Learned estimates of DFT results for materials that may not exist:

ML-r2SCAN on a learned potential's paths run on Sc₈ThGe₂S₈ (No. 63), interstitial Ge (Geᵢ) diffusion, path: the easiest finished: activation barrier for hopping = 0.78 eV